These calculated values have been blurred a little, so none is exact

[approximate HSE06] Si (Fd-3m), interstitial Pd atoms, q = 0, diamond-cubic: diffusion barrier (in all three dimensions) = 0.02 eV